Estimates for ideal, clean interfaces

With estimated r2SCAN+rVV10, we obtain for R-3m RbHoS2(0001) deposited on I-42d CuInSe2(101) a separation work of 0.24 J m⁻².

Calculations on Fm-3m Pd(100) deposited on I23 Bi12SiO20(110) with estimated r2SCAN+rVV10 (remark: this method failed a lab check: work of separation) yield a separation work of 1.32 J m⁻².

With estimated r2SCAN+rVV10, we obtain for I-42d CuGaSe2(110) on F-43m ZnS(110) a separation work of 1.18 J m⁻².

With estimated r2SCAN+rVV10, we obtain for Fm-3m Ag(100) deposited on Pm-3m MgPd(111) a separation work of 2.26 J m⁻².

Calculations on P63/mmc Ti(0001) on Fm-3m CeO2(111) with estimated r2SCAN+rVV10 (remark: this method failed a lab check: work of separation) yield a separation work of 3.75 J m⁻².

Calculations on Pn-3m Cu2O(111) deposited on Fm-3m KCl(100) with estimated r2SCAN+rVV10 yield a separation work of 0.56 J m⁻².

Calculations on Cmc2_1 Ge2ON2(100) deposited on Pnna SnWO4(010) with estimated r2SCAN+rVV10 yield a separation work of 1.64 J m⁻².

With estimated r2SCAN+rVV10, we obtain for Fd-3m YPt2(110) deposited on Fm-3m Th(111) a separation work of 3.62 J m⁻².

With estimated r2SCAN+rVV10, we obtain for P6/mmm YSi2(11-20) deposited on F-43m InP(111)B (remark: this method failed a lab check: work of separation) a separation work of 1.3 J m⁻².

Calculations on I-42d CuInS2(110) deposited on P2_1/m HfSe3(101) with estimated r2SCAN+rVV10 yield a separation work of 0.44 J m⁻².

Calculations on CoAl(110) on CoSi(001) (FeSi structure) with estimated r2SCAN+rVV10 (remark: this method has passed no lab check, and failed one on pairs that react) yield an ideal work of separation (W_sep) of 3.6 J m⁻².

Calculations on P4/mmm TaRu(101) deposited on P4_2/mnm CrO2(110) with estimated r2SCAN+rVV10 yield a separation work of 3.88 J m⁻².

With estimated r2SCAN+rVV10, we obtain for I4/mcm Ta2B(001) deposited on P4/mmm NbIr(100) a separation work of 5.78 J m⁻².

Calculations on I4_1md TaP(103) deposited on Fd-3m ScNi2(110) with estimated r2SCAN+rVV10 yield a separation work of 3.61 J m⁻².

With estimated r2SCAN+rVV10, we obtain for Fm-3m Th(110) on Pnma PrScO3(001) (remark: this method failed a lab check: work of separation) a separation work of 1.73 J m⁻².

Calculations on Pa-3 PtP2(110) deposited on Cmcm Sr2Ta2O7(010) with estimated r2SCAN+rVV10 yield a separation work of 0.68 J m⁻².